Machine-learning estimates for known or invented materials.

ML-r2SCAN+rVV10 predicts that the (0001) facet of RbV3O8 in R-3m, #166 has an ionization potential of 5.67 eV.

ML-DFT (r2SCAN) predicts that the (110) surface of PtB4Se4 in I-4 has an ionization potential of 5.23 eV.